# Estimates from a network trained on simulations for possibly hypothetical materials (not simulated directly)

When In2Ga2Bi3Te4 (C2/m, #12) is calculated with ML-hybrid DFT (HSE06), the predicted band gap is 0.00 eV.
We ran ML-r2SCAN, quasi-harmonic to first order on AlO (P63/mmc, #194) and found that its r²SCAN orientation-averaged coefficient of linear thermal expansion at 300 K is 6.4 10⁻⁶/K.
When CuAu(101) on HfC(001) (rock salt structure) is calculated with ML-r2SCAN+rVV10 (remark: this method failed a lab check), the separation work is 2.22 J/m2.
When Ta3GaN (Cmcm, #63) is calculated with ML-r2SCAN, quasi-harmonic to first order, the r²SCAN orientation-averaged coefficient of linear thermal expansion at 300 K is 6.7 10⁻⁶/K.